Task: estimate the ML-r²SCAN+rVV10 result for a (01$\bar{1}$)-oriented surface of Ca$_2$Al(OH)$_6$I·2H$_2$O in P1.
Answer: VBM depth below vacuum 5.84 eV

Q: What does ML-DFT (r2SCAN) give for a (001)-oriented surface of Al$_5$Ga$_5$Te$_3$P$_6$S$_3$ in Cm?
A: The VBM depth below vacuum is 5.66 eV.

Q: What does ML-DFT (r2SCAN) give for the (100) surface of RbK2GaF6 in Fm-3m?
A: The VBM depth below vacuum is 6.91 eV.

Q: What does ML-DFT (r2SCAN) give for a (110)-oriented surface of LiIn$_2$PN$_4$ in I$\bar{4}$?
A: The VBM depth below vacuum is 4.95 eV.

Task: estimate the ML-DFT (r2SCAN) result for the (110) surface of AgLaSi2O6 in C2/c.
Answer: VBM depth below vacuum 6.14 eV

Q: What does ML-DFT (r2SCAN) give for the (20-1) surface of Ag4Sc3Ga(SeO4)8 in C2/m?
A: The VBM depth below vacuum is 6.29 eV.

Q: What does ML-DFT (r2SCAN) give for the (40-1) surface of NaSi5As2 in C2/m?
A: The VBM depth below vacuum is 4.38 eV.

Task: estimate the ML-r²SCAN+rVV10 result for a (110)-oriented surface of zinc aluminum selenide in I$\bar{4}$2m.
Answer: VBM depth below vacuum 6.29 eV